Predictions of a model fitted to DFT for real and hypothetical materials (not calculations):

We ran ML-r²SCAN on the (100) surface of Ca5Pd2Ga (I4/mcm) and found that its adsorption energy E_ads of O at the r2SCAN level is -2.80 eV.
When amorphous Al55Si45 oxynitride with 17% N is calculated with an ML model of a learned potential, the dens. is 2.71 g/cm3.